Approximate values from a learned model (not simulated directly)

We ran ML-r2SCAN with HSE06 band edges on Zr3In on AlGaAs2(110) (remark: this method failed a lab check) and found that its E$_F$ − E$_v$ at the interface is 1.02 eV.